Wherever a method is named below, the value is a machine-learned estimate of what it would give, not a calculation or measurement. Some random noise has been added.

Estimated pairing energy for neutral defects (positive = bound) for the (C$_{Ge}$–La$_{Si}$) defect complex in zinc-blende Si$_{0.5}$Ge$_{0.5}$ (alloy in an ordered configuration) (estimated HSE06): about 1.75 eV.
The predicted pair binding energy (neutral defects, > 0 is attractive) for F_Si-Pt_Si in zinc blende Si₀.₅Ge₀.₅ (chemically ordered alloy), using estimated HSE06, is 1.47 eV.
As for Ag on Si's site next to Cd on Si's site in zinc-blende SiGe (F-43m, an ordered alloy), the binding energy (positive if they attract) (between neutral defects) with estimated HSE06 comes out at 0.21 eV.
The estimated HSE06 result for the pair binding energy (neutral defects, energy released on pairing) of the lithium-nitrogen pair (Li_{Ge}–N_{Si}) in zinc-blende Si₀.₅Ge₀.₅ (an ordered alloy) is 2.75 eV.
As for interstitial S complexed with substitutional Na (S$_{\mathrm{i}}$–Na$_{\mathrm{Ge}}$) in diamond-cubic germanium (Fd-3m), the binding energy of the complex for neutral defects (energy cost of separating the pair) with estimated HSE06 comes out at 2.8 eV.
Estimated HSE06 | a pair made of a substitutional P atom and a substitutional Pt atom in diamond-cubic Ge (Fd-3m) | Eb for neutral pair from neutral constituents (isolated defects minus complex) | 1.7 eV
If you need the overall cluster binding energy (all species neutral, positive when more stable than the fully separated parts) for a monovacancy with two B and two Mg substituted in its first shell in diamond-cubic Ge (Fd-3m), estimated HSE06 gives 2.1 eV.
Q: What is the estimated HSE06 trap binding energy (last interstitial only, all species neutral, positive if trapped) for the palladium interstitial added to a vacancy whose nearest neighbours include two Sb in Si? A: about 3.1 eV.
In this work, the binding energy Eb (neutral pair from neutral constituents, > 0 is attractive) for the Mn-Mo pair (MnSi–MoSi) in diamond cubic elemental silicon at the estimated HSE06 level is about 2.32 eV.
Using estimated HSE06, we find that the binding energy (positive if they attract) (between neutral defects) for the scandium–nitrogen complex (Sc$_{\mathrm{Si}}$–N$_{\mathrm{i}}$) in zinc-blende SiGe (ordered alloy phase) is about 1.60 eV.
Estimated HSE06 predicts the E_b (> 0 is attractive) for neutral defects for a Pd–Li defect pair (Pdᵢ–Li_Ge) in diamond-cubic Ge to be 1.66 eV.
Entry for Ta on Ge's site next to Ta on Si's site in zinc-blende SiGe (F-43m, an ordered alloy): estimated HSE06 binding energy (positive if they attract) (between neutral defects) = 1.92 eV.
The pair binding energy (energy cost of separating the pair) for neutral defects that estimated HSE06 assigns to vanadium substituting for Si adjacent to Y substituting for Ge in zinc blende SiGe (No. 216, ordered alloy phase) is 3.0 eV.
Density functional theory with estimated HSE06 puts the binding energy (positive if they attract) (between neutral defects) for nickel substituting for germanium complexed with lithium substituting for silicon (NiGe–LiSi) in zinc blende GeSi (an ordered alloy) at 1.2 eV.
For the stepwise interstitial binding energy for an interstitial platinum atom added to a cluster of one Se substituted next to a vacancy in silicon-I (remark: all defects neutral), the estimated HSE06 value is about 4.3 eV.
